Surrogate-model predictions

Q: What does ML-DFT-HSE06 give for the copper-iodine pair (Cu_Ga–I_As) in zincblende GaAs?
A: The pair binding energy for EF at the VBM (positive = bound) is 0.95 eV.

Q: What does ML-predicted DFT-HSE06 give for the selenium-manganese pair (Se_Si–Mnᵢ) in c-Si (remark: shallow levels aren't counted)?
A: The E(+2/+1) - E_VBM is 0.18 eV.

Q: What does surrogate DFT-HSE06 give for Zr migration by the interstitial mechanism in GaN (space group P63mc) (wurtzite, charge +4)?
A: The migration barrier is 1.75 eV.

Q: What does ML-DFT-HSE06 give for the molybdenum-antimony pair (Mo_B–Sb_B) in c-BN (remark: shallow levels aren't counted)?
A: The E(0/-1) - E_VBM is 4.8 eV.

Q: What does surrogate DFT-HSE06 give for the magnesium-vacancy pair (Mg_Hf–Va_Si) in HfSiO₄ (space group I4₁/amd)?
A: The pair binding energy for EF at the CBM (positive = bound) is -2.11 eV.

Q: What does surrogate DFT-r2SCAN give for interstitial cadmium diffusion in zincblende AlAs (space group F-43m) (+2 charge state)?
A: The migration barrier is 0.81 eV.

Q: What does ML-estimated DFT-HSE06 give for Ge on Ti's site next to interstitial Cl in tetragonal SrTiO3 (space group I4/mcm)?
A: The pair binding energy for neutral pair from neutral constituents (positive = bound) is 0.01 eV.

Task: estimate the ML-estimated DFT-HSE06 result for the nickel-hydrogen pair (Ni_Mg–Hᵢ) in MgO (space group Fm-3m).
Answer: pair binding energy for Ni_Mg′ + Hᵢ′ -> (Ni_Mg–Hᵢ)′′ (positive = bound) 0.36 eV

Task: estimate the estimated DFT-HSE06 result for the carbon-copper pair (Cᵢ–Cuᵢ) in corundum (Al₂O₃).
Answer: pair binding energy for Cᵢ′′ + Cuᵢ• -> (Cᵢ–Cuᵢ)′ (positive = bound) 2.16 eV

Task: estimate the ML-DFT-HSE06 result for Fe on Ge's site next to Si on Ge's site in rutile GeO2 (space group P42/mnm).
Answer: pair binding energy for EF at midgap (positive = bound) 0.1 eV

Task: estimate the estimated DFT-HSE06 result for interstitial phosphorus diffusion in ordered ferroelectric Hf₀.₅Zr₀.₅O₂ (space group Pc) (+3 charge state).
Answer: migration barrier 1.52 eV

Q: What does surrogate DFT-HSE06 give for the titanium-hydrogen pair (Ti_Be–Hᵢ) in bromellite (BeO) (remark: shallow levels aren't counted)?
A: The E(-1/-3) - E_VBM is 9.18 eV.